Machine-learning estimates, not calculations

Task: estimate the ML-predicted HSE06 result for the Sc_Si-Zr_Si pair in alpha-quartz SiO2 (P3221) (remark: shallow levels aren't counted).
Answer: CBM-referenced depth of ε(+1/0) 7.14 eV

Task: estimate the ML-HSE06 result for Br on As's site next to Si on Ga's site in zinc-blende GaAs (F-43m).
Answer: energy released by the reaction Br_As(0) + Si_Ga(+1) → Br_As–Si_Ga(+1) 0.24 eV

Q: What does estimated HSE06 give for a complex of a Li_Hf substitution and the O vacancy in ferroelectric orthorhombic HfO2 (remark: shallow levels aren't counted)?
A: The transition level above valence band (-1/-2) is 4.77 eV.

Q: What does ML-predicted r2SCAN give for Re on Al moving with a neighbouring V_Al [-1] in Al2O3 (R-3c) (corundum)?
A: The migration enthalpy is 3 eV.

Task: estimate the ML-r2SCAN result for Ru_Ti bound to a nearest-neighbour Ti vacancy in TiC (rock-salt).
Answer: kinetic barrier to long-range diffusion 4.46 eV

Task: estimate the surrogate r2SCAN result for As in interstitial configuration, q = +5 in ZrO2 (P42/nmc) (tetragonal).
Answer: rate-limiting migration barrier 2.67 eV

Task: estimate the ML-HSE06 result for the nearest-neighbour configuration of one In atom in place of a host Si atom and interstitial H in β-Si3N4.
Answer: binding energy (positive if they attract) (between neutral defects) 4.52 eV

Task: estimate the surrogate HSE06 result for I on N's site next to Sr on B's site in bulk hexagonal BN.
Answer: binding energy of the +1 complex 3.63 eV